ML-r2SCAN+rVV10 with HSE06 band edges gives a Fe2B(211) contact to AgLaOS(102) (remark: this method failed a lab check) an n-type Schottky barrier height of 0.8 eV.
ML-DFT (r2SCAN) predicts that a crystalline Zr3HfN4 gate electrode on a-ZrO2, with 2 interfacial O atoms per nm² (remark: a learned potential made the glass; this method failed a lab check) has an effective gate work function φ_m,eff of 3.6 eV.
ML-DFT (r2SCAN) gives Hf2Ni(0001) surface (P-3m1, No. 164) an E_ad of F using r²SCAN of -2.8 eV.
ML-DFT (r2SCAN) gives In5ZnY15Ge18 (Pmmn, No. 59) a Drude plasma frequency of 2.5 eV.